Machine-learning estimates, not calculations

Compound  Symmetry  System  Method  Result
HfSiO4  I41/amd  diffusing Ge interstitials in the +2 charge state, zircon-type  surrogate HSE06  energy barrier for diffusion (excluding formation) 0.84 eV
ZnO  -  -2 state of interstitial C, wurtzite  ML-r2SCAN  long-range migration barrier 1.41 eV
monoclinic HfO2  -  Al on interstitial sites [+1]  ML-estimated r2SCAN  rate-limiting migration barrier 2.59 eV
SiC  F-43m  Hf migration by the interstitial mechanism, 3C, charge 0  ML-estimated r2SCAN  migration barrier 1.9 eV